melt-quenched amorphous Bi-Zr-Hf-O (cation ratio Bi:Zr:Hf = 45:37:18) / ML-r²SCAN with HSE06's shift (remark: a learned potential made the glass; this method failed a lab check) / refractive index (633 nm) 2.285
melt-quenched amorphous Zr-Mg-O (cation ratio Zr:Mg = 64:36) / ML-r²SCAN with HSE06's shift (remark: a learned potential made the glass; this method failed a lab check) / refractive index (633 nm) 2.053